Subject: TlSb$_{0.08}$As$_{0.92}$S$_{2}$ ML-estimated band-gap energy
Hi, the value is 2.30 eV. Subject: Sc$_{0.7}$In$_{0.3}$N ML-estimated band-gap energy
Hi, the value is 2.47 eV. Subject: MgSrH$_{4}$ (#36) ML-estimated band-gap energy
Hi, the value is 5.32 eV.